Machine-learning estimates, not calculations

Pnma NiSi(011) on R-3m RbLaS2(10-11) by ML-predicted r2SCAN+rVV10 (remark: this method failed a lab check: work of separation) -> work of separation 1.05 J/m²
Pnma PtSi(101) on P63/mmc Hf3Al3C5(0001) by ML-predicted r2SCAN+rVV10 -> work of separation 3.25 J/m²
Pnma MoO3(100) on I-42d CaGeN2(001) by ML-predicted r2SCAN+rVV10 -> work of separation 2.28 J/m²
hexagonal Zr<sub>2</sub>InN (10-10)/tetragonal Sr<sub>2</sub>TiO<sub>4</sub> (110) interface by ML-predicted r2SCAN+rVV10 (remark: this method failed a lab check: work of separation) -> work of separation 1.09 J/m²